Machine-learning estimates, not calculations

With surrogate r²SCAN+rVV10, we obtain for Cu2GeTe3 (121) (Imm2) with a Ti3Al (10-10) (P63/mmc) overlayer a work of separation of 2.96 J/m².

With surrogate r²SCAN+rVV10, we obtain for SiC (110) (F-43m) with a ScB2 (10-11) (P6/mmm) overlayer (remark: this method failed a lab check: work of separation) a work of separation of 3.49 J/m².

Calculations on Sr2Ta2O7 (010) (Cmcm) with a SrTl (111) (Pm-3m) overlayer with surrogate r²SCAN+rVV10 (remark: this method failed a lab check: work of separation) yield a work of separation of 1 J/m².

With surrogate r²SCAN+rVV10, we obtain for F-43m ZnS(100) on P-3m1 BaMg2As2(0001) a work of separation of 1.13 J/m².

Calculations on CrB4 (100) (Pnnm) with a Pb (100) (Fm-3m) overlayer with surrogate r²SCAN+rVV10 yield a work of separation of 2.32 J/m².

With surrogate r²SCAN+rVV10, we obtain for LiAlSi (110) (F-43m) with a PtP2 (110) (Pa-3) overlayer a work of separation of 2.36 J/m².

Calculations on Gd3BiO3 (20-1) (C2/m) with a WC (10-10) (P-6m2) overlayer with surrogate r²SCAN+rVV10 (remark: this method failed a lab check: work of separation) yield a work of separation of 2.52 J/m².

With surrogate r²SCAN+rVV10, we obtain for CaI2 (0001) (P-3m1) with a MoB2 (10-14) (R-3m) overlayer (remark: this method failed a lab check: work of separation) a work of separation of 0.36 J/m².

Calculations on W (100) (Pm-3n) with a Pt (100) (Fm-3m) overlayer with surrogate r²SCAN+rVV10 yield a work of separation of 6.08 J/m².

With surrogate r²SCAN+rVV10, we obtain for Cu (100) (Fm-3m) with a Co2MnSn (111) (Fm-3m) overlayer a work of separation of 3.35 J/m².

Calculations on Mg2Si (111) (Fm-3m) with a Cu (111) (Fm-3m) overlayer with surrogate r²SCAN+rVV10 (remark: this method failed a lab check: work of separation) yield a work of separation of 1.74 J/m².

Calculations on Co2MnGa (100) (Fm-3m) with a W (100) (Pm-3n) overlayer with surrogate r²SCAN+rVV10 yield a work of separation of 5.61 J/m².